Estimates, from a fitted model

# ML-estimated volume per atom [Å³]
Cr3Ni = 11.73
FeNO4 = 12.24
C10H28Cl4As4Si = 11.74